Estimates, from a fitted model

# ML-estimated Debye temperature [K]; ML-estimated bulk modulus B [GPa]; ML-estimated formation enthalpy [eV per atom]
AuS2 (space group Fm-3m) = 193 36 -0.03
Cu5Tb3Sr3Te13 = 185 43 -1.05
GaNaSe2 = 207 31 -1.02
Pb0.13Sn0.6Se0.4Te0.87 (space group Fm-3m) = 157 35 -0.30
V3Li3SiF22 = 330 16 -2.97
Te1.8Se0.2 = 152 20 -0.03
Ga7K3Si3O18 = 465 90 -2.54
DyPd3Se4 = 213 100 -0.87
PdGdAs = 250 100 -1.24
Zr5In0.25Sn2.75C = 323 120 -0.79
Si3Ga = 452 80 0.02
Sr0.52Ca0.48PPd3 = 225 110 -0.85
TbIrSn = 245 130 -0.88
EuHo13 = 170 37 -0.05
LaAl3Pd1.98Au0.02 = 364 110 -0.85
Ba5As3 = 174 34 -1.19
TiAlV (space group Im-3m) = 450 120 -0.28
Au2Re = 252 210 0.22
Fe0.93Co0.07Sb2S4 = 240 36 -0.37
LaCo2Si = 292 90 -0.52
Ni4TbAs12 = 344 110 -0.37
Au0.5Pt0.5Te2 = 187 53 -0.18
Tb3.34Ce1.66Ge4 = 250 74 -0.94
SiAlCu2 = 374 120 -0.10